Surrogate-model predictions

cubic scandium oxide, La_Sc-O_i pair by estimated HSE (remark: shallow levels aren't counted) → transition level below conduction band (0/-2) 3.42 eV
cubic Cu2O (cuprous oxide) (space group Pn-3m), C_O-Cr_i pair by surrogate HSE (remark: shallow levels aren't counted) → transition level below conduction band (+2/+1) 1.97 eV
monoclinic zirconia, As_O-Nb_Zr pair by estimated HSE (remark: shallow levels aren't counted) → transition level below conduction band (+3/+2) 3.22 eV
HfO2 (space group Pca21), C on O's site next to W on Hf's site by ML-predicted HSE (remark: shallow levels aren't counted) → transition level below conduction band (0/-1) 2.22 eV
4H-silicon carbide, Cl_C-Sn_Si pair by ML-HSE (remark: shallow levels aren't counted) → transition level below conduction band (0/-1) 0.34 eV
quartz (silica) (space group P3221), I_O-Li_i pair by estimated HSE (remark: shallow levels aren't counted) → transition level below conduction band (+2/+1) 3.12 eV
monoclinic HfZrO4 (HZO) (space group Pc), V_Zr-V_Zr pair, ordered alloy by surrogate HSE (remark: shallow levels aren't counted) → transition level below conduction band (-6/-8) 3 eV
wurtzite zinc oxide, Be_Zn-Sn_Zn pair by ML-HSE (remark: shallow levels aren't counted) → transition level below conduction band (+2/+1) 0.22 eV